Surrogate-model predictions

cubic VN (100) grown on hexagonal close-packed Lu (101̄1) / estimated r2SCAN+rVV10 / ideal work of separation: 2.8 J m⁻²
hexagonal Ru (0001) grown on orthorhombic CsO (011) / estimated r2SCAN+rVV10 (remark: this method failed a lab check: work of separation) / ideal work of separation: 0.6 J m⁻²
cubic V₃Ge (110) grown on tetragonal ZnF₂ (110) / estimated r2SCAN+rVV10 (remark: this method failed a lab check: work of separation) / ideal work of separation: 2 J m⁻²
hexagonal LiPd (101̄1) grown on orthorhombic Ca₂Ge (001) / estimated r2SCAN+rVV10 (remark: this method failed a lab check: work of separation) / ideal work of separation: 1.6 J m⁻²
tetragonal TiGa₃ (101) grown on hexagonal Pt₂Ge (112̄1) / estimated r2SCAN+rVV10 / ideal work of separation: 3.1 J m⁻²
hexagonal Ta₃AlC₂ (0001) grown on tetragonal CoPt (101) / estimated r2SCAN+rVV10 / ideal work of separation: 5.2 J m⁻²
α-Ga (001) grown on tetragonal Ca₄As₂O (101) / estimated r2SCAN+rVV10 (remark: this method failed a lab check: work of separation) / ideal work of separation: 1.2 J m⁻²
rhombohedral SrSn₂As₂ (0001) grown on cubic Mo₃Ga (111) / estimated r2SCAN+rVV10 / ideal work of separation: 2.1 J m⁻²